Surrogate-model predictions

{"compound": "hexagonal CuAlO₂(101̄0) grown on HgCdO₂(111̄)", "method": "ML-predicted r²SCAN+rVV10", "interfacial work of separation [J/m2]": 0.78}
{"compound": "Ni₃Se₂(011̄2) grown on BiScO₃(010)", "method": "ML-predicted r²SCAN+rVV10", "remark": "this method failed a lab check: work of separation", "interfacial work of separation [J/m2]": 0.74}
{"compound": "Sr₃SnO(100) grown on Ti(0001)", "method": "ML-predicted r²SCAN+rVV10", "interfacial work of separation [J/m2]": 2.02}
{"compound": "CrO₂(101) grown on Ti₅Al₂C₃(0001)", "method": "ML-predicted r²SCAN+rVV10", "interfacial work of separation [J/m2]": 5.27}
{"compound": "Ce(111) on top of Ta-terminated tungsten carbide-structured TaN(101̄2)", "method": "ML-predicted r²SCAN+rVV10", "remark": "this method has passed no lab check, and failed one on pairs that react", "interfacial work of separation [J/m2]": 3.2}
{"compound": "V₃Ge(100) grown on BaSnF₆(011̄2)", "method": "ML-predicted r²SCAN+rVV10", "remark": "this method failed a lab check: work of separation", "interfacial work of separation [J/m2]": 1.51}
{"compound": "Cmcm Pd3Te2(010) on P4/nmm Ba2OTe(001)", "method": "ML-predicted r²SCAN+rVV10", "remark": "this method failed a lab check: work of separation", "interfacial work of separation [J/m2]": 0.72}
{"compound": "TaIrTe₄(001) grown on NaBr(110)", "method": "ML-predicted r²SCAN+rVV10", "remark": "this method failed a lab check: work of separation", "interfacial work of separation [J/m2]": 0.21}
{"compound": "Ni₃Si(100) grown on Rh₂P(111)", "method": "ML-predicted r²SCAN+rVV10", "interfacial work of separation [J/m2]": 3.63}
{"compound": "Fd-3m LaMg2(110) on I41md TaAs(001)", "method": "ML-predicted r²SCAN+rVV10", "interfacial work of separation [J/m2]": 3.16}
{"compound": "MgAu(100) grown on rhombohedral Ga₂O₃(011̄2)", "method": "ML-predicted r²SCAN+rVV10", "remark": "this method failed a lab check: work of separation", "interfacial work of separation [J/m2]": 2.06}
{"compound": "Pd₂Si(101̄0) grown on Pt(110)", "method": "ML-predicted r²SCAN+rVV10", "interfacial work of separation [J/m2]": 3.96}
{"compound": "NbGa₃(112) grown on Cd(101̄1)", "method": "ML-predicted r²SCAN+rVV10", "interfacial work of separation [J/m2]": 1.82}
{"compound": "V₃Sn(100) grown on LiNbO₂(0001)", "method": "ML-predicted r²SCAN+rVV10", "remark": "this method failed a lab check: work of separation", "interfacial work of separation [J/m2]": 1.15}
{"compound": "Ni₂In₃(0001) grown on hexagonal ZnS(0001)B", "method": "ML-predicted r²SCAN+rVV10", "remark": "this method failed a lab check: work of separation", "interfacial work of separation [J/m2]": 0.74}
{"compound": "Nb₄O₅(100) grown on CuAu(110)", "method": "ML-predicted r²SCAN+rVV10", "interfacial work of separation [J/m2]": 2.68}